Properties predicted by machine learning for real and hypothetical materials (not simulated directly).

Crystal & Symmetry & Case & Method & Remark & Result \\
\hline
orthorhombic SrGa$_{2}$Se$_{4}$ (strontium selenogallate) & Pnma & (001)-oriented surface & ML-r2SCAN+rVV10 & - & specific surface energy 0.52 J/m^2 \\
interface of β-Al$_{1.25}$In$_{0.5}$Ga$_{0.25}$O$_{3}$ with β-Al$_{0.75}$In$_{0.25}$GaO$_{3}$, coherently strained to (001)-oriented β-Al$_{0.75}$Ga$_{1.25}$O$_{3}$ & - & - & an ML model of a dielectric-dependent hybrid with spin–orbit coupling & this method failed a lab check & barrier height for electrons going from β-Al$_{1.25}$In$_{0.5}$Ga$_{0.25}$O$_{3}$ to β-Al$_{0.75}$In$_{0.25}$GaO$_{3}$ 0.04 eV \\